{"compound": "Bi₂GeO₅", "space_group": "Cmc2₁, no. 36", "system": "V_O[0], oxygen-rich environment", "method": "ML-r2SCANh", "formation energy [eV]": 3.08}
{"compound": "Ba₃CdGa₂Sb₂O₁₂", "space_group": "P312, no. 149", "system": "V_Ga[0], gallium-rich environment", "method": "ML-r2SCAN", "formation energy [eV]": 8.92}
{"compound": "LiZn₃", "space_group": "P-3m1, no. 164", "system": "V_Li[0], lithium-rich environment", "method": "ML-r2SCAN", "formation energy [eV]": 0.92}
{"compound": "Sr₃HfRuO₇", "space_group": "P2, no. 3", "system": "V_O[0], oxygen-rich environment", "method": "ML-r2SCAN", "formation energy [eV]": 4.26}
{"compound": "In5As3S3", "space_group": "Cm", "system": "neutral In vacancy, In-rich", "method": "ML-r2SCAN+rVV10", "formation energy [eV]": 3.38}
{"compound": "CaMg₂MoO₆", "space_group": "R3, no. 146", "system": "V_O[0], oxygen-rich environment", "method": "ML-r2SCAN", "formation energy [eV]": 4.85}
{"compound": "KEuS₂", "space_group": "R-3m, no. 166", "system": "V_K[0], potassium-rich environment", "method": "ML-r2SCAN+rVV10", "formation energy [eV]": 4.14}
{"compound": "AcScO₃", "space_group": "Imma, no. 74", "system": "V_Ac[0], actinium-rich environment", "method": "ML-r2SCAN+U", "formation energy [eV]": 12.95}
{"compound": "CaIr₂Zn₄", "space_group": "P4₂/mnm, no. 136", "system": "V_Zn[0], zinc-rich environment", "method": "ML-r2SCAN", "formation energy [eV]": 1.56}
{"compound": "K₄ThMo₄O₁₆", "space_group": "I4₁/a, no. 88", "system": "V_O[0], oxygen-rich environment", "method": "ML-r2SCAN", "formation energy [eV]": 4.96}
{"compound": "ThFeGa₃", "space_group": "Pm-3m, no. 221", "system": "V_Th[0], thorium-rich environment", "method": "ML-r2SCAN", "formation energy [eV]": 3.10}
{"compound": "CuAl₂Cr₃Se₈", "space_group": "R3m, no. 160", "system": "V_Se[0], selenium-rich environment", "method": "ML-r2SCAN+rVV10", "formation energy [eV]": 2.99}
{"compound": "LiZr₈AlN₆", "space_group": "P-3, no. 147", "system": "V_N[0], nitrogen-rich environment", "method": "ML-r2SCAN", "formation energy [eV]": 3.76}
{"compound": "CaMg₂Al₂S₅", "space_group": "P42₁2, no. 90", "system": "V_Ca[0], calcium-rich environment", "method": "ML-r2SCAN", "formation energy [eV]": 2.73}
{"compound": "Ru₂As", "space_group": "Im-3m, no. 229", "system": "V_Ru[0], ruthenium-rich environment", "method": "ML-r2SCAN", "formation energy [eV]": -0.13}
{"compound": "Sc2GaTe", "space_group": "P63/mmc", "system": "neutral Ga vacancy, Ga-rich", "method": "ML-r2SCAN", "formation energy [eV]": 1.83}
{"compound": "Sr₂MgO₂(SO₄)", "space_group": "P2₁, no. 4", "system": "V_O[0], oxygen-rich environment", "method": "ML-r2SCAN", "formation energy [eV]": 2.57}
{"compound": "NiTe₂O₅", "space_group": "Pbcn, no. 60", "system": "V_Ni[0], nickel-rich environment", "method": "ML-r2SCAN+U", "formation energy [eV]": 4.16}
{"compound": "ScSb3Te6", "space_group": "R3m", "system": "neutral Sb vacancy, Sb-rich", "method": "ML-r2SCAN+rVV10", "formation energy [eV]": 0.92}
{"compound": "BiRhTe", "space_group": "P213", "system": "neutral Te vacancy, Te-rich", "method": "ML-r2SCAN+rVV10", "formation energy [eV]": 3.35}
{"compound": "Be₂Hg₂PdS₄O₂", "space_group": "P2₁2₁2₁, no. 19", "system": "V_O[0], oxygen-rich environment", "method": "ML-r2SCAN+rVV10", "formation energy [eV]": 3.88}
{"compound": "BaMn(PO4)2", "space_group": "C2/m", "system": "neutral Mn vacancy, Mn-rich", "method": "ML-r2SCAN+U", "formation energy [eV]": 11.63}
{"compound": "LaPO₄", "space_group": "I4₁/amd, no. 141", "system": "V_La[0], lanthanum-rich environment", "method": "ML-r2SCAN+U", "formation energy [eV]": 16.01}
{"compound": "PdMg₂", "space_group": "Fddd, no. 70", "system": "V_Mg[0], magnesium-rich environment", "method": "ML-r2SCAN", "formation energy [eV]": 1.49}
{"compound": "VZr₅N₆", "space_group": "C2/m, no. 12", "system": "v_N[0], nitrogen-rich environment", "method": "ML-r2SCAN", "formation energy [eV]": 3.43}
{"compound": "Cu₃ZrS₄", "space_group": "Pmn2₁, no. 31", "system": "V_Cu[0], copper-rich environment", "method": "ML-r2SCAN", "formation energy [eV]": 1.14}
{"compound": "NaMnFeO4", "space_group": "P-1", "system": "neutral Na vacancy, Na-rich", "method": "ML-r2SCAN+U", "formation energy [eV]": 4.04}
{"compound": "CoYO₃", "space_group": "R-3, no. 148", "system": "V_Y[0], yttrium-rich environment", "method": "ML-r2SCAN+U", "formation energy [eV]": 12.10}
{"compound": "CuGaOS", "space_group": "P21/c", "system": "neutral Cu vacancy, Cu-rich", "method": "ML-r2SCAN", "formation energy [eV]": 0.01}
{"compound": "Zr6Cr7Ga16", "space_group": "Fm-3m", "system": "neutral Cr vacancy, Cr-rich", "method": "ML-r2SCAN", "formation energy [eV]": 0.46}
{"compound": "PbYSe₂O₅", "space_group": "P4/nmm, no. 129", "system": "V_Se[0], selenium-rich environment", "method": "ML-r2SCAN+U", "formation energy [eV]": 1.68}
{"compound": "Ca₃Zn₃Al₈", "space_group": "Immm, no. 71", "system": "V_Al[0], aluminum-rich environment", "method": "ML-r2SCAN", "formation energy [eV]": 0.85}